| Crystal | Space group | Method | Reflectivity at 650 nm [%] |
|---|---|---|---|
| YZrTiZnAg | No. 164 | ML-r2SCAN meta-GGA | 56.6 |